These calculated values have been blurred a little, so none is exact

## 4H-silicon carbide, complex of S substituting for C and vanadium substituting for Si
approximate HSE results
binding energy (positive if they attract) (S_C(+2) + vanadium_Si(-1) → S_C–vanadium_Si(+1)): 1.58 eV

## wurtzite gallium nitride, complex of C substituting for N and Li substituting for Ga (C_N–Li_Ga)
approximate HSE results
remark: C_N–Li_Ga can rearrange into a lower defect
binding energy (positive if they attract) (C_N(-1) + Li_Ga(-1) → C_N–Li_Ga(-2)): 0.2 eV